Surrogate-model predictions

compound & symmetry & case & theory & remark & result \\
\hline
wurtzite GaN & P63mc & Cd on Ga's site next to Y on Ga's site & ML-predicted HSE & shallow levels aren't counted & transition level above valence band (+1/0) 0.01 eV \\
BeO & P6$_3$mc, no. 186 & $\mathrm{S_{i}}$ migration, wurtzite, q = 0 & ML-estimated HSE & - & migration barrier 1.47 eV \\
alpha-Al$_2$O$_3$ & - & W–Cl defect pair ($\mathrm{W_{Al}}$–$\mathrm{Cl_{O}}$) & surrogate HSE & shallow levels aren't counted & transition level above valence band (+2/+1) 4.58 eV \\
C & Fd$\bar{3}$m, no. 227 & $\mathrm{O_{i}}$ migration, diamond-cubic, q = +2 & ML-predicted HSE & - & migration barrier 4.46 eV \\
monoclinic HfO$_2$ & P2$_1$/c, no. 14 & Cr–Ti defect pair ($\mathrm{Cr_{i}}$–$\mathrm{Ti_{Hf}}$) & ML-HSE & - & binding energy (positive if they attract) (Ti_Hf(-1) + Cr_i(-1) → Ti_Hf–Cr_i(-2)) 0.32 eV \\
zinc-blende InP & F-43m & N on P's site next to interstitial vanadium (V, which isn't a vacancy) & ML-predicted HSE & - & binding energy (positive if they attract) (N_P(0) + vanadium_i(+3) → N_P–vanadium_i(+3)) 0.26 eV \\
ZrSiO$_4$ & I4$_1$/amd, no. 141 & $\mathrm{As_{i}}$ migration, zircon-type, q = -1 & estimated HSE & - & migration barrier 0.65 eV \\
HfSiO$_4$ & I4$_1$/amd, no. 141 & Ga–Cl defect pair ($\mathrm{Ga_{Hf}}$–$\mathrm{Cl_{O}}$) & ML-HSE & - & binding energy (positive if they attract) (Fermi level at the conduction band's bottom) 0.13 eV \\